Surrogate-model predictions

compound	space group	case	functional	remark	transition level above valence band (+1/0) [eV]
monoclinic HfO₂	P2₁/c, No. 14	Nb substitutional on Hf next to a Ti substitutional on Hf (Nb_Hf–Ti_Hf)	ML-HSE06	shallow levels aren't counted	3.48